A fitted model's guesses for known or invented materials:

W2B on AlAs(001) | ML-r2SCAN | interface energy 2.2 J/m²
WC on top of Ga2AsP (001) | ML-r2SCAN | interface energy 2.5 J/m²
ScNpO3 [Pnma] | ML-r²SCAN+U | formation energy -3.7 eV/atom
amorphous P12Ge11Te53Se24 | ML-r²SCAN+rVV10 (remark: a learned potential made the glass) | formation energy 0.0 eV/atom
Sr6Sn2NS [Fm-3m] | ML-r2SCAN | estimated band gap 0.0 eV
GaSb0.75As0.25–In0.25Al0.75As0.5Sb0.5 heterointerface, pseudomorphic on In0.125Al0.875Sb(001) | ML-HSE06 with spin–orbit coupling (remark: this method failed a lab check) | hole barrier from the first layer into the second 0.5 eV
Al5Ga5Bi6O24 [P-1] | ML-r²SCAN, quasi-harmonic to first order | mean linear thermal expansion at 300 K by r2SCAN 6 10⁻⁶/K
Mg10Ag5Ru9 [Immm] | ML-r2SCAN | estimated band gap 0.0 eV
Ti3Sc on amorphous HfO2 | ML-r2SCAN (remark: a learned potential made the glass) | unrelaxed work of separation 4.3 J/m²
interface between amorphous La0.9Ba0.1O1.05N0.26 and 4H-SiC | ML-r²SCAN with hybrid band edges (remark: a learned potential made the glass; this method failed a lab check) | electron barrier -0.4 eV
Hf4ScAl2CuSi2 [I4/mmm] | ML-r2SCAN | shear modulus 74 GPa
amorphous Co61Pt24Hf15 oxide | ML-r²SCAN+rVV10 (remark: a learned potential made the glass) | Young's modulus 103 GPa